# A fitted model's guesses for materials that may not exist

At the ML-r²SCAN+rVV10 with HSE06 band edges level, cubic ZrO₂(111) covered by NaScO₂(101̄4) shows a valence band discontinuity ΔEv (positive if higher in NaScO₂) of 0.2 eV.

According to ML-r²SCAN+rVV10 with HSE06 band edges, AgGaTe₂(103) covered by CsH(110) has a valence band discontinuity ΔEv (positive if higher in CsH) of -0.7 eV.

According to ML-r²SCAN+rVV10 with HSE06 band edges, t-ZrO₂(001) covered by Dy₂O₃(110) (remark: 4f levels left out) has a valence band discontinuity ΔEv (positive if higher in Dy₂O₃) of 0.6 eV.

At the ML-r²SCAN+rVV10 with HSE06 band edges level, BAs(111)A covered by RbLuS₂(0001), coincidence cell 2 shows a valence band discontinuity ΔEv (positive if higher in RbLuS₂) of 0.4 eV.

At the ML-r²SCAN+rVV10 with HSE06 band edges level, P4/nmm SrTiN2(001) on I-42d ZnSiAs2(110) shows a valence band discontinuity ΔEv (positive if higher in SrTiN₂) of 0.4 eV.

According to ML-r²SCAN+rVV10 with HSE06 band edges, Th₂N₂Te(103) covered by AlInP₂(112) [zincblende (110)] has a valence band discontinuity ΔEv (positive if higher in AlInP₂) of -0.2 eV.

According to ML-r²SCAN+rVV10 with HSE06 band edges, AlInAs₂(001) [zincblende (100)] covered by HfS₃(001) has a valence band discontinuity ΔEv (positive if higher in HfS₃) of -1.6 eV.

At the ML-r²SCAN+rVV10 with HSE06 band edges level, Ba₂ZnN₂(001) covered by AgSbF₆(110) shows a valence band discontinuity ΔEv (positive if higher in AgSbF₆) of -2.8 eV.

At the ML-r²SCAN+rVV10 with HSE06 band edges level, P41212 SiO2(001) on R-3m CaCN2(01-12) shows a valence band discontinuity ΔEv (positive if higher in SiO₂) of -2.5 eV.

At the ML-r²SCAN+rVV10 with HSE06 band edges level, tetragonal GeO₂(110) covered by InNbO₄(010) shows a valence band discontinuity ΔEv (positive if higher in InNbO₄) of 0.4 eV.

According to ML-r²SCAN+rVV10 with HSE06 band edges, P42/mbc PdSe(100) on Fd-3m Ge(111), fit 2 has a valence band discontinuity ΔEv (positive if higher in PdSe) of -0.7 eV.

At the ML-r²SCAN+rVV10 with HSE06 band edges level, SiS₂(010) covered by BaS(100) shows a valence band discontinuity ΔEv (positive if higher in BaS) of 2.0 eV.

According to ML-r²SCAN+rVV10 with HSE06 band edges, Fm-3m Li2Se(111) on Fm-3m SnF3(100), fit 2 has a valence band discontinuity ΔEv (positive if higher in Li₂Se) of 2.0 eV.

According to ML-r²SCAN+rVV10 with HSE06 band edges, SrO₂(001) covered by BaMg₂Bi₂(101̄1) has a valence band discontinuity ΔEv (positive if higher in BaMg₂Bi₂) of 3.3 eV.

At the ML-r²SCAN+rVV10 with HSE06 band edges level, Al₄CO₄(010) covered by Ge₂Sb₂Te₅(0001) shows a valence band discontinuity ΔEv (positive if higher in Ge₂Sb₂Te₅) of 3.3 eV.

At the ML-r²SCAN+rVV10 with HSE06 band edges level, cubic GaN(100) covered by BaMg₂As₂(0001) shows a valence band discontinuity ΔEv (positive if higher in BaMg₂As₂) of 0.8 eV.

According to ML-r²SCAN+rVV10 with HSE06 band edges, Sb₂Te₂S(0001) [R3̄m] covered by ScAl₃N₄(010) [wurtzite (11-20)] has a valence band discontinuity ΔEv (positive if higher in ScAl₃N₄) of -1.3 eV.

According to ML-r²SCAN+rVV10 with HSE06 band edges, Se(101̄0) covered by ScAuSn(100) has a valence band discontinuity ΔEv (positive if higher in ScAuSn) of 0.7 eV.

According to ML-r²SCAN+rVV10 with HSE06 band edges, ZnV₂O₆(101̄) covered by CaTe(100) has a valence band discontinuity ΔEv (positive if higher in CaTe) of 3.2 eV.

According to ML-r²SCAN+rVV10 with HSE06 band edges, GaAs(100) covered by InAs(100) has a valence band discontinuity ΔEv (positive if higher in InAs) of 0.0 eV.

At the ML-r²SCAN+rVV10 with HSE06 band edges level, SnO₂(100) covered by TlBiS₂(011̄2) shows a valence band discontinuity ΔEv (positive if higher in TlBiS₂) of 3.0 eV.

According to ML-r²SCAN+rVV10 with HSE06 band edges, hexagonal MoS₂(0001) covered by orthorhombic SrZrO₃(101) has a valence band discontinuity ΔEv (positive if higher in SrZrO₃) of -1.0 eV.

According to ML-r²SCAN+rVV10 with HSE06 band edges, I4/mmm SnF4(001) on P4/nmm WO3(001) has a valence band discontinuity ΔEv (positive if higher in SnF₄) of -3.2 eV.

According to ML-r²SCAN+rVV10 with HSE06 band edges, LaCuOS(101) covered by MgF₂(100) has a valence band discontinuity ΔEv (positive if higher in MgF₂) of -5.9 eV.

At the ML-r²SCAN+rVV10 with HSE06 band edges level, RbTmO₂(101̄4) covered by AlP(110), coincidence cell 2 (remark: 4f levels left out) shows a valence band discontinuity ΔEv (positive if higher in AlP) of 1.6 eV.

According to ML-r²SCAN+rVV10 with HSE06 band edges, CdCN₂(011̄2) covered by Tm₂O₃(110) (remark: 4f levels left out) has a valence band discontinuity ΔEv (positive if higher in Tm₂O₃) of -1.2 eV.

At the ML-r²SCAN+rVV10 with HSE06 band edges level, Imma Zn2SnO4(010) [spinel (110)] on P42/mnm NiF2(100) shows a valence band discontinuity ΔEv (positive if higher in Zn₂SnO₄) of 0.8 eV.

At the ML-r²SCAN+rVV10 with HSE06 band edges level, cubic SrZrO₃(110) covered by BaTe₂(112) shows a valence band discontinuity ΔEv (positive if higher in BaTe₂) of 3.0 eV.

At the ML-r²SCAN+rVV10 with HSE06 band edges level, RbYS₂(101̄4) covered by BAs(110) shows a valence band discontinuity ΔEv (positive if higher in BAs) of 1.1 eV.

According to ML-r²SCAN+rVV10 with HSE06 band edges, Ca₂Pt₃O₈(0001) covered by Li₃PO₄(101) has a valence band discontinuity ΔEv (positive if higher in Li₃PO₄) of -2.0 eV.

At the ML-r²SCAN+rVV10 with HSE06 band edges level, BAs(110) covered by SrCaSi(100) shows a valence band discontinuity ΔEv (positive if higher in SrCaSi) of 0.6 eV.

At the ML-r²SCAN+rVV10 with HSE06 band edges level, BP(110) covered by ZnGeAs₂(100) shows a valence band discontinuity ΔEv (positive if higher in ZnGeAs₂) of 0.4 eV.